# Learned estimates of DFT results for known or invented materials (not calculations)

* InAs (110) [F-43m]/Cu2ZnSnS4 (001) [I-4] heterointerface: ML-r2SCAN+rVV10 with HSE06 band edges valence offset (film less substrate) 0.27 eV
* InAs (111)A [F-43m]/MoS2 (0001) [P63/mmc] heterointerface: ML-r2SCAN+rVV10 with HSE06 band edges valence offset (film less substrate) 0.94 eV
* LaP (100) [Fm-3m]/ZnSnP2 (101) [I-42d] heterointerface: ML-r2SCAN+rVV10 with HSE06 band edges valence offset (film less substrate) 0.37 eV
* SrSe (100) [Fm-3m]/SnSb2Te4 (0001) [R-3m] heterointerface: ML-r2SCAN+rVV10 with HSE06 band edges valence offset (film less substrate) -0.42 eV
* Cc BiScO3(010) on Fm-3m Li2S(110): ML-r2SCAN+rVV10 with HSE06 band edges valence offset (film less substrate) -0.89 eV
* CaCd2P2 (0001) [P-3m1]/BiCuS2 (001) [Pnma] heterointerface: ML-r2SCAN+rVV10 with HSE06 band edges valence offset (film less substrate) 1.04 eV
* GaPO4 (0001) [P3121]/Ag2SiS3 (001) [P21/c] heterointerface: ML-r2SCAN+rVV10 with HSE06 band edges valence offset (film less substrate) -2.46 eV
* MoO3 (100) [Pnma]/ZnSnP2 (110) [I-42d] heterointerface: ML-r2SCAN+rVV10 with HSE06 band edges valence offset (film less substrate) -2.56 eV
* CdS (10-10) [P63mc]/Pb2ZrTiO6 (110) [I4mm] [perovskite (100)] heterointerface: ML-r2SCAN+rVV10 with HSE06 band edges valence offset (film less substrate) 0.43 eV
* SiO2 (100) [P41212]/TiS3 (001) [P21/m] heterointerface: ML-r2SCAN+rVV10 with HSE06 band edges valence offset (film less substrate) -2.67 eV
* GeTe (11-20) [R3m]/BeS (110) [F-43m] heterointerface, lattice match 2: ML-r2SCAN+rVV10 with HSE06 band edges valence offset (film less substrate) 2.24 eV
* InGaP2 (112) [P-4m2] [zincblende (110)]/C (100) [Fd-3m] heterointerface: ML-r2SCAN+rVV10 with HSE06 band edges valence offset (film less substrate) 0.01 eV
* LaVO4 (010) [P21/c]/InP (100) [F-43m] heterointerface: ML-r2SCAN+rVV10 with HSE06 band edges valence offset (film less substrate) -3.66 eV
* CsBr (110) [Pm-3m]/TiO2 (110) [P42/mnm] heterointerface: ML-r2SCAN+rVV10 with HSE06 band edges valence offset (film less substrate) 0.73 eV
* Immm LiC(112) on Cm ScAl3N4(010) [wurtzite (11-20)]: ML-r2SCAN+rVV10 with HSE06 band edges valence offset (film less substrate) -1.00 eV
* Sr2SnS4 (010) [Ama2]/Au2O3 (010) [Fdd2] heterointerface: ML-r2SCAN+rVV10 with HSE06 band edges valence offset (film less substrate) -0.05 eV
* P63/mmc InGaO3(0001) on Fm-3m PbSe(111), fit 2: ML-r2SCAN+rVV10 with HSE06 band edges valence offset (film less substrate) -3.81 eV
* BaTe3 (001) [P-421m]/PrScO3 (101) [Pnma] heterointerface: ML-r2SCAN+rVV10 with HSE06 band edges (remark: 4f levels left out) valence offset (film less substrate) 1.64 eV
* CaMg2N2 (0001) [P-3m1]/MoSe2 (0001) [P63/mmc] heterointerface: ML-r2SCAN+rVV10 with HSE06 band edges valence offset (film less substrate) 0.71 eV
* B (11-20) [R-3m]/RbHoO2 (10-14) [R-3m] heterointerface: ML-r2SCAN+rVV10 with HSE06 band edges (remark: 4f levels left out) valence offset (film less substrate) 3.59 eV
* SrS (100) [Fm-3m]/NaI (110) [Fm-3m] heterointerface: ML-r2SCAN+rVV10 with HSE06 band edges valence offset (film less substrate) 0.49 eV
* Rh2S3 (001) [Pbcn]/InP (110) [F-43m] heterointerface: ML-r2SCAN+rVV10 with HSE06 band edges valence offset (film less substrate) 0.23 eV
* Fm-3m LiF(100) on F-43m GaP(110): ML-r2SCAN+rVV10 with HSE06 band edges valence offset (film less substrate) -5.03 eV
* BN (0001) [P63/mmc]/LaOS (201) [Cmce] heterointerface: ML-r2SCAN+rVV10 with HSE06 band edges valence offset (film less substrate) -2.02 eV